Compound; Space group; Case; Theory; Result
GaCuAu; Imm2; -; ML-DFT-r2SCAN; VLT (10 nm film) 24.2 %
C31H41ClCuN5O; P1; -; ML-r2SCAN+rVV10 shifted to the HSE06 gap; direct optical absorption coefficient α at λ = 589 nm 0.0 per μm
KNaSi2O5; P2_1; -; ML-DFT-r2SCAN; largest squared thickness coupling factor 2.69 %
La2YZrPt2; Ibam; -; ML-DFT-r2SCAN; average elastic wave velocity vm 1.69 km/s
C31H26B2O4S2; P1; -; ML-r2SCAN + spin-orbit coupling; hole-band spin splitting 0.02 meV
C15H9I2O; P-1; -; ML-r2SCAN+rVV10 shifted to the HSE06 gap; RI at 589 nm 2.19
Nb4GeC2Sb; P-6m2; -; ML-DFT-r2SCAN; imaginary part of the dielectric constant due to interband transitions at 5 eV 11.9
TaV2C2; C2/m; -; ML-DFT-r2SCAN; single-crystal elastic constant C12 142 GPa
MgHgCd2S4; I-42m; at 300 kelvin; ML-r2SCAN+rVV10; phonon frequency below which 90% of the heat is carried 101 cm^-1
Rb2LiSbTe4; Fddd; -; ML-r2SCAN+rVV10 and r2SCAN; hole polaron binding energy 29 meV
Y2Fe4GaSn3; P-4m2; -; ML-DFT-r2SCAN; maximum plasma energy ħω_p 3.05 eV
Er2AgGe3; Fmmm; -; ML-DFT-r2SCAN; imaginary part of the dielectric constant due to interband transitions at 3 eV 15.6